Within ML-r2SCAN, FeB4 on AlN(0001) is found to have an interface energy of 2.3 J/m².